# Learned estimates of DFT results for known or invented materials (not first-principles results)

We ran ML-r²SCAN+rVV10 on a learned potential's paths on Zn migration by the vacancy mechanism in CdZnO2 [R3m] (charge: 2, path: the easiest) and found that its migration barrier is 1.13 eV.
We ran ML-r²SCAN on a learned potential's paths on Vac<sub>Hf</sub> migration in monoclinic Ag<sub>3</sub>InHfO<sub>5</sub> (silver indium hafnium oxide) [P2<sub>1</sub>/m] (ion charge: 2, path: the easiest) and found that its migration barrier is 2.41 eV.
We ran ML-HSE06 on a learned potential's paths on diffusion of interstitial silver in monoclinic AgCdGaSe<sub>3</sub> (silver cadmium gallium selenide) [Cm] (ion charge: 1, path: the easiest) and found that its migration barrier is 0.11 eV.
When diffusion of interstitial tantalum in tetragonal Ta<sub>3</sub>Si<sub>2</sub> (tantalum silicide) [P4/mbm] (path: the easiest) is calculated with ML-r²SCAN on a learned potential's paths, the migration barrier is 0.35 eV.